Task: estimate the ML-DFT (r2SCAN) result for Ag2MgSnS4 (space group Amm2).
Answer: hole mass 0.92 m_e

Task: estimate the ML-r2SCAN+rVV10 result for KAgPdBr6 (space group P-31c).
Answer: hole mass 7.4 m_e